Learned estimates of DFT results (not first-principles results).

formula & symmetry & case & functional & result \\
\hline
Sc$_3$MgNi$_8$ & R3m, No. 160 & - & ML-DFT-r2SCAN & square root of the mean-square Fermi velocity 2.77 ×10⁵ m/s \\
MnTiV$_4$O$_{12}$ & C2, No. 5 & - & ML-r²SCAN+U & maximum spin moment within an atomic sphere 4.17 Bohr magnetons \\
TlLiThTe$_3$ & Cmcm, No. 63 & - & ML-r²SCAN+rVV10 shifted to the HSE06 gap & refractive index along the c axis at 589 nm 3.45 \\
Hf3TiSi4O16 & P-4m2 & at 300 K & ML-DFT-r2SCAN & frequency ω at which the normalized cumulative κ$_L$ reaches 50% 81.6 cm⁻¹ \\